Estimates, from a fitted model

# ML-estimated fundamental gap [eV]; ML-estimated formation enthalpy [eV/atom]
Ba₂Cd₇As₆O₂₄: 3.5 -1.8
Ba₁₂Sb₂Ag₅Ga₃S₂₂: 2.3 -1.5
MgCoCuO₄: 1.1 -1.6
Cd₆PdO₈: 1.8 -1.2
Ba2InI7: 2.7 -1.5
ZnAs₀.₂V₁.₈O₆: 2.2 -2.2
K₆Zn₆Ag₃As₇: 1.0 -0.45
Al₀.₃₂Ga₀.₆₈As: 1.8 -0.49
MnPO₃: 5.5 -2.4
Si4P4Cu (P1): 1.6 -0.24
Zn₀.₉₅Fe₀.₀₅S: 3.4 -1.0
In₀.₁₉Ga₀.₈₁Se: 1.9 -0.76
Sr₃WS₆: 2.0 -1.7
CsLu7Te10.95Se0.05 (Cmce): 0.9 -1.5
Zn1.2Cd1.8As2 (P42/nmc): 0.39 -0.18
K₁.₂₅Bi₆.₆₇Ge₀.₅₈Pb₃.₅Se₁₅: 0.52 -0.45